Machine-learning estimates, not calculations

surrogate HSE06 run on monoclinic HfO2 (space group P21/c), Hf on O's site next to Lu on Hf's site (remark: shallow levels aren't counted) finished: trap level Et − Ev (+5/+3) = 2.44 eV